# Values estimated by a neural network for materials that may not exist (not calculations)

Within ML-r²SCAN+rVV10 with HSE06 band edges, F-43m CuI(110) on I-42d ZnCN2(110) is found to have a valence offset (film less substrate) of 1.74 eV.